Please note that all values here are machine-learned estimates of the indicated method's results, not actual calculations or measurements. Some random noise has been added.

Our surrogate r2SCAN estimate of the work of separation for a film of Cu(111) on TiSi-terminated Ti₅Si₃(0001) with chlorine at a coverage of 1/3 ML at the interface (remark: not checked against measurements) is 0.25 J m-2.
Modelling the CuAu(101)/TiSi(210) stack with 13.1 chlorine atoms per square nanometre between the layers (remark: not checked against measurements) with surrogate r2SCAN, one finds that the relaxed work of separation is about 1.00 J m-2.
Next is the Ir(001)/β-gallia-structured Ga₂O₃(100) interface with titanium at a coverage of 0.67 ML (remark: this method failed a lab check: a work of adhesion's change between two substrates), where surrogate r²SCAN+rVV10 puts the relaxed work of separation at about 2.5 J m-2.
The surrogate HSE06 result for the E_bind (energy cost of separating the pair) for neutral defects of interstitial vanadium next to beryllium on a lattice site in α-Ge is 1.89 eV.
Applied to the Ti₃Rh₅/Si(111) interface with one hafnium atom in an interstitial position (remark: an idealized interface), surrogate r2SCAN gives the segregation energy per atom (most stable interface position minus a position inside the semiconductor) as -3.7 eV.
The predicted segregation energy (negative when the best interface site is more stable than a site inside the semiconductor) for a single niobium interstitial at the boundary between Si(100) and a film of La₂Ni₃ (remark: an idealized interface), using surrogate r2SCAN, is -2.1 eV.
This section concerns Au(111) on Pt-terminated PtCoO₂(0001) with 8.3e14 nitrogen atoms per square centimetre between them (remark: this method has passed no lab check, and failed one on pairs that react), whose relaxed interfacial work of separation in surrogate r²SCAN+rVV10 is 0.41 J m-2.
Evaluating the segregation energy per dopant atom for zinc substituting for Si at the interface of ZrNi₂Si₂ on Si(100) (remark: an idealized interface) with surrogate r2SCAN gives -2.10 eV.
Surrogate HSE06 complex binding energy (sum of the two neutral formation energies minus that of the neutral pair) for the first-neighbour pair formed by substitutional aluminum on the Mo site and substitutional bismuth on the Se site in 1L MoSe₂: about 1.2 eV.
System: KCl(110) covered first with an amount of phosphorus equivalent to 0.94 ML and then with Pt(001) (remark: this method failed a lab check: a work of adhesion's change between two substrates); functional: surrogate r²SCAN+rVV10; relaxed work of adhesion: 0.5 J m-2.
